Surrogate-model predictions

We ran ML-estimated HSE06 on Sn on the Si site next to interstitial Fe in 3C-SiC (remark: shallow levels aren't counted) and found that its E(+1/0) − E_VBM is 1.91 eV.